These calculated values have been blurred a little, so none is exact

Formula	Symmetry	System	Theory	Remark	Result
BN	F-43m	C atom occupying a B site next to O on the N site	approximate HSE06	-	transition level above valence band (0/-1) 5.82 eV
monoclinic Ga2O3	-	Ge atom occupying a Ga site beside Be at a Ga site	approximate HSE06	-	+1/0 level relative to the VBM 0.93 eV
hexagonal GaN	-	C_Ga-H_i pair	approximate HSE06	-	energy of the +2/0 transition above the valence band top 2.51 eV
monoclinic HfO2	-	La_Hf-N_O pair	approximate HSE06	La_Hf–N_O(+1) has rearranged away from the named sites; the host may rearrange around La_Hf–N_O(+1); La_Hf–N_O(0) has rearranged away from the named sites; the host may rearrange around La_Hf–N_O(0)	ε(+1/0) referenced to the valence band edge 1.99 eV
HfZrO4	Pc	Ta-on-Hf substitution as a nearest neighbour of an extra H atom between lattice sites, an ordered alloy	approximate HSE06	some electrons of Ta_Hf–H_i(-3) may be the host's own	location of ε(-2/-3) above the valence band edge 4.94 eV
4H-SiC	P63mc	C on Si's site next to C on Si's site	approximate HSE06	-	transition level above valence band (+1/0) 0.56 eV
wurtzite BeO	-	Be vacancy	approximate HSE06	-	transition level above valence band (-1/-2) 2.53 eV
anatase TiO2	I41/amd	substitutional Al on the Ti sublattice next to Mg replacing a Ti atom	approximate HSE06	the host may rearrange around Al_Ti–Mg_Ti(0)	thermodynamic charge transition level (0/-3) from the valence band 1.73 eV
2H-WS2	-	vacancy left by a missing W atom and the V_W defect on neighbouring sites	approximate HSE06	v_W–v_W(-2) may not be converged; the host may rearrange around v_W–v_W(-1)	-1/-2 thermodynamic level (from VBM) 1.11 eV
cubic Sc2O3	Ia-3	Zr-on-Sc substitution with the Si_Sc substitutional defect as its nearest neighbour	approximate HSE06	-	0/-1 level, VBM-referenced 5.36 eV
orthorhombic Si2N2O	-	C on N's site next to N on O's site	approximate HSE06	-	transition level above valence band (-1/-2) 3.5 eV
diamond cubic Si	Fd-3m	B substituting for Si directly beside the C_i defect	approximate HSE06	-	ε(+1/0) referenced to the valence band edge 0.53 eV
rhombohedral LaAlO3	-	Sr on La's site next to a vacancy of O	approximate HSE06	-	transition level above valence band (+1/0) 3.58 eV
tetragonal SrTiO3	-	Nb at a Ti site paired with a vacancy on the Sr site	approximate HSE06	sensitive to the host's soft mode; the perfect host can distort, which the reference lacks; the host may rearrange around Nb_Ti–v_Sr(+2); a lower state of Nb_Ti–v_Sr(+2) may be missing	transition level above valence band (+2/-1) 0.51 eV
beta-Si3N4	-	first-neighbour pair formed by the Ti_Si substitutional defect and C occupying one Si site	approximate HSE06	some electrons of C_Si–Ti_Si(-4) may be the host's own; C_Si–Ti_Si(-4) may not be converged	position of the -3/-4 level above the VBM 6.06 eV
hexagonal La2O3	-	substitutional F on the O sublattice next to N on the O site	approximate HSE06	the host may rearrange around F_O–N_O(+5); F_O–N_O(+5) may not be converged; F_O–N_O(+3) has rearranged away from the named sites; the host may rearrange around F_O–N_O(+3)	position of the +5/+3 level above the VBM 1.57 eV